Surrogate-model predictions

{"formula": "m-ZrO2", "case": "Fe-Sc pair (Fe_i–Sc_Zr)", "xc": "ML-HSE06", "pair binding energy (energy released on pairing) for Sc_Zr⁰ + Fe_i⁺³ → (Sc_Zr–Fe_i)⁺³ [eV]": 0.65}
{"formula": "Ge", "case": "Li-Au pair (Li_i–Au_Ge)", "xc": "ML-predicted HSE06", "pair binding energy (energy released on pairing) for Au_Ge⁻² + Li_i⁺¹ → (Au_Ge–Li_i)⁻¹ [eV]": 0.81}
{"formula": "GaN", "case": "Cl-Sc pair (Cl_i–Sc_Ga)", "xc": "ML-HSE06", "pair binding energy (energy released on pairing) for Sc_Ga⁰ + Cl_i⁰ → (Sc_Ga–Cl_i)⁰ [eV]": 0.56}
{"formula": "hexagonal La2O3", "case": "Sr_i migration, +2 charge state", "xc": "ML-estimated r2SCAN", "migration barrier [eV]": 1.52}
{"formula": "β-Si3N4", "sg": "P6_3/m", "case": "Al-Ag pair (Al_Si–Ag_Si)", "xc": "surrogate HSE06", "pair binding energy (energy released on pairing) for neutral defects [eV]": 0.51}
{"formula": "TiN", "case": "Fe–vacancy pair moving on the N sublattice", "xc": "ML-predicted r2SCAN", "migration barrier [eV]": 4.31}
{"formula": "fluorite-type CoSi2", "case": "O–vacancy pair moving on the Si sublattice", "xc": "ML-estimated r2SCAN", "migration barrier [eV]": 2.01}
{"formula": "α-quartz SiO2", "case": "Ca-As pair (Ca_Si–As_Si)", "xc": "ML-predicted HSE06", "pair binding energy (energy released on pairing) for Fermi energy at the valence band edge [eV]": 0.19}
{"formula": "monoclinic Ga2O3", "case": "defect pair of the vanadium interstitial and the Co interstitial", "xc": "surrogate HSE06", "remark": "shallow levels aren't counted", "(+2/+3) level's depth below the conduction band minimum [eV]": 1.54}
{"formula": "rutile TiO2", "case": "W-Al pair (W_Ti–Al_Ti)", "xc": "ML-predicted HSE06", "pair binding energy (energy released on pairing) for Al_Ti⁻¹ + W_Ti⁺² → (Al_Ti–W_Ti)⁺¹ [eV]": 0.19}
{"formula": "zinc-blende GaAs", "sg": "F-43m", "case": "Be on Ga's site next to interstitial C", "xc": "ML-estimated HSE06", "remark": "shallow levels aren't counted", "(0/+1) level's depth below the conduction band minimum [eV]": 0.89}
{"formula": "InP", "case": "W_i migration, +4 charge state", "xc": "ML-predicted HSE06", "migration barrier [eV]": 1.99}
{"formula": "CdTe", "case": "Sn–vacancy pair moving on the Cd sublattice, neutral", "xc": "estimated r2SCAN", "migration barrier [eV]": 1.48}
{"formula": "α-quartz GeO2", "case": "C–vacancy pair moving on the O sublattice, neutral", "xc": "ML-r2SCAN", "migration barrier [eV]": 3.07}
{"formula": "Ti", "sg": "P63/mmc", "case": "As migration by the vacancy mechanism, hcp, on Ti's site, paired with a vacancy of Ti", "xc": "ML-predicted r2SCAN", "migration barrier [eV]": 1}
{"formula": "4H-SiC", "case": "In_i migration, +1 charge state", "xc": "ML-estimated r2SCAN", "migration barrier [eV]": 2.23}